Estimated by a model fitted to DFT

Task: estimate the surrogate r2SCAN+rVV10 result for cubic ScPt (111) on an oP10-CrB4 (001) substrate.
Answer: interfacial work of separation 3.19 J m-2

Q: What does surrogate r2SCAN+rVV10 give for cubic Li2S (110) on a cubic InSb (110) substrate?
A: The interfacial work of separation is 0.27 J m-2.

Q: What does surrogate r2SCAN+rVV10 give for P63/mmc ZrNi3(10-11) on Pnma NiSi(011)?
A: The interfacial work of separation is 4.28 J m-2.

Q: What does surrogate r2SCAN+rVV10 give for tetragonal Bi2OS2 (001) on a rhombohedral KPrS2 (10-14) substrate?
A: The interfacial work of separation is 0.4 J m-2.

Q: What does surrogate r2SCAN+rVV10 give for Fd-3m ZnFe2O4(100) on Pnma CuSbS2(001)?
A: The interfacial work of separation is 1.26 J m-2.

Task: estimate the surrogate r2SCAN+rVV10 result for FeSi-type PdGa (100) on a cubic SrF2 (111) substrate (remark: this method failed a lab check: work of separation).
Answer: interfacial work of separation 0.44 J m-2

Q: What does surrogate r2SCAN+rVV10 give for cubic Ge (111) on a rhombohedral RbTmO2 (0001) substrate?
A: The interfacial work of separation is 0.43 J m-2.

Q: What does surrogate r2SCAN+rVV10 give for P6/mmm TaB2(10-11) on F-43m HoNiSb(110) (remark: this method failed a lab check: work of separation)?
A: The interfacial work of separation is 2.35 J m-2.

Q: What does surrogate r2SCAN+rVV10 give for orthorhombic Sc2Te3 (001) on a monoclinic BaBiO3 (10-1) substrate?
A: The interfacial work of separation is 1.25 J m-2.

Task: estimate the surrogate r2SCAN+rVV10 result for orthorhombic YGe (111) on a rhombohedral SrZrN2 (10-14) substrate (remark: this method failed a lab check: work of separation).
Answer: interfacial work of separation 1.15 J m-2

Q: What does surrogate r2SCAN+rVV10 give for P6/mmm SrPd5(10-10) on Fd-3m ZrMo2(100)?
A: The interfacial work of separation is 4.82 J m-2.

Task: estimate the surrogate r2SCAN+rVV10 result for tetragonal Ti4O5 (001) on a tetragonal TiAlN2 (001) [rock salt (100)] substrate.
Answer: interfacial work of separation 3.77 J m-2

Q: What does surrogate r2SCAN+rVV10 give for hexagonal Pt2Si3 (0001) on a D0a Cu3Al (100) substrate?
A: The interfacial work of separation is 2.67 J m-2.

Q: What does surrogate r2SCAN+rVV10 give for tetragonal Ba2HfS4 (001) on an orthorhombic K2PtS2 (001) substrate?
A: The interfacial work of separation is 0.43 J m-2.

Q: What does surrogate r2SCAN+rVV10 give for tetragonal CuAl2 (101) on a hexagonal TiSe (10-10) substrate?
A: The interfacial work of separation is 1.16 J m-2.

Task: estimate the surrogate r2SCAN+rVV10 result for Pm-3m VRh3(111) on Fdd2 PtF4(010) (remark: this method failed a lab check: work of separation).
Answer: interfacial work of separation 3.37 J m-2

Q: What does surrogate r2SCAN+rVV10 give for Pm-3m VIr3(111) on P3121 GaPO4(0001) (remark: this method failed a lab check: work of separation)?
A: The interfacial work of separation is 2.21 J m-2.

Q: What does surrogate r2SCAN+rVV10 give for α-Tl (10-11) on a rhombohedral TlBiTe2 (01-12) substrate (remark: this method failed a lab check: work of separation)?
A: The interfacial work of separation is 0.63 J m-2.

Q: What does surrogate r2SCAN+rVV10 give for tetragonal NbRu (101) on a rhombohedral CuInO2 (01-12) substrate (remark: this method failed a lab check: work of separation)?
A: The interfacial work of separation is 2.41 J m-2.

Task: estimate the surrogate r2SCAN+rVV10 result for P42/mnm V8N(110) on P-4m2 CdZnTe2(112) [zincblende (110)] (remark: this method failed a lab check: work of separation).
Answer: interfacial work of separation 2.3 J m-2

Task: estimate the surrogate r2SCAN+rVV10 result for tetragonal WB (001) on an orthorhombic KCuO2 (010) substrate (remark: this method failed a lab check: work of separation).
Answer: interfacial work of separation 0.37 J m-2

Task: estimate the surrogate r2SCAN+rVV10 result for monoclinic Ga2O3 (100) on a hexagonal InGaO3 (11-20) substrate.
Answer: interfacial work of separation 0.99 J m-2

Q: What does surrogate r2SCAN+rVV10 give for rhombohedral Bi (0001) on a hexagonal Pm (0001) substrate?
A: The interfacial work of separation is 1.76 J m-2.

Task: estimate the surrogate r2SCAN+rVV10 result for face-centered cubic Al (110) on a hexagonal ScB2 (10-11) substrate.
Answer: interfacial work of separation 2.6 J m-2

Q: What does surrogate r2SCAN+rVV10 give for tetragonal NbP (001) on an orthorhombic Cu3Sn (100) substrate?
A: The interfacial work of separation is 3.47 J m-2.

Q: What does surrogate r2SCAN+rVV10 give for triclinic HfZrO4 (001) [baddeleyite (001)] on an orthorhombic InGaN2 (010) [wurtzite (10-10)] substrate?
A: The interfacial work of separation is 1.74 J m-2.

Task: estimate the surrogate r2SCAN+rVV10 result for rhombohedral CuRhO2 (10-14) on a half-Heusler DyNiSb (110) substrate.
Answer: interfacial work of separation 2.59 J m-2

Q: What does surrogate r2SCAN+rVV10 give for hexagonal MoP (0001) on a Fe2P-type Pd2Si (11-21) substrate?
A: The interfacial work of separation is 4.02 J m-2.

Q: What does surrogate r2SCAN+rVV10 give for hexagonal TiB2 (10-11) on a hexagonal WN (0001) substrate?
A: The interfacial work of separation is 5.33 J m-2.

Q: What does surrogate r2SCAN+rVV10 give for orthorhombic RuSb2 (110) on a cubic ScPdSb (110) substrate?
A: The interfacial work of separation is 1.57 J m-2.

Q: What does surrogate r2SCAN+rVV10 give for Fm-3m Rh(111) on C2/c Pd5B2(201)?
A: The interfacial work of separation is 3.78 J m-2.

Q: What does surrogate r2SCAN+rVV10 give for Fm-3m Rh2P(110) on Fm-3m Mg2Ge(111) (remark: this method failed a lab check: work of separation)?
A: The interfacial work of separation is 2.01 J m-2.